Estimates for ideal, clean interfaces

| Crystal | Functional | Remark | Work of separation [J/m²] |
|---|---|---|---|
| Im-3m V(110) on I4/mmm Bi2O2Se(112) | ML-r2SCAN+rVV10 | this method failed a lab check: work of separation | 4 |
| Pnma NiSi (011)/P6$_{3}$/mmc CuS (0001) junction | ML-r2SCAN+rVV10 | - | 1.8 |
| P6$_{3}$/mmc Mg (10$\bar{1}$0)/Fm$\bar{3}$m ZrO$_{2}$ (111) junction | ML-r2SCAN+rVV10 | this method failed a lab check: work of separation | 0.8 |
| Pnma SrRuO$_{3}$ (100)/Fm$\bar{3}$m BaF$_{2}$ (110) junction | ML-r2SCAN+rVV10 | this method failed a lab check: work of separation | 0.7 |
| P4$_{2}$/mnm RuO$_{2}$ (110)/I4/mmm Na$_{4}$OI$_{2}$ (001) junction | ML-r2SCAN+rVV10 | this method failed a lab check: work of separation | 0.6 |
| P$\bar{3}$m1 BaMg$_{2}$Sb$_{2}$ (0001)/P2$_{1}$2$_{1}$2$_{1}$ BaGeO$_{3}$ (001) junction | ML-r2SCAN+rVV10 | - | 0.8 |
| Pm-3m TmTl(111) on R-3m B6As(01-12) | ML-r2SCAN+rVV10 | this method failed a lab check: work of separation | 2.5 |
| P6/mmm ZrB$_{2}$ (11$\bar{2}$0)/Pnma PtSi (101) junction | ML-r2SCAN+rVV10 | - | 3.5 |
| I4/m Nb$_{5}$Te$_{4}$ (110)/P6$_{3}$/mmc Re (10$\bar{1}$0) junction | ML-r2SCAN+rVV10 | - | 2.2 |
| Os(0001) on N-ended Ti3AlN(001) (antiperovskite structure) | ML-r2SCAN+rVV10 | this method has passed no lab check, and failed one on pairs that react | 4.5 |
| Fm-3m Ac(111) on R-3c Ga2O3(0001) | ML-r2SCAN+rVV10 | this method failed a lab check: work of separation | 2.3 |
| SrF$_{2}$ (111) covered by Al (111) | ML-r2SCAN+rVV10 | this method failed a lab check: a work of adhesion's change between two substrates | 0.4 |